Output of a DFT surrogate for materials that may not exist.

AlSiSe3 in P-31m, #162 by ML-r2SCAN+rVV10 and r2SCAN → frequency of the strongest IR mode 377 cm^-1
Nd2Ag4Bi3SbS4O7 in P-1, #2 by ML-r2SCAN → frequency of the strongest IR mode 261 cm^-1
V6Ir2Pd3W4O30 in P2, #3 by ML-r2SCAN+U+rVV10 and HSE06 → frequency of the strongest IR mode 603 cm^-1
V2IrGeO6 in P1 by ML-r2SCAN+U and HSE06 → frequency of the strongest IR mode 500 cm^-1